{"compound": "LaFeZn9", "space_group": "#194", "method": "ML-DFT-r2SCAN", "elastic constant C11 [GPa]": 140}
{"compound": "Na21MnSn2", "space_group": "Fm-3m", "method": "ML-DFT-r2SCAN", "elastic constant C11 [GPa]": 15}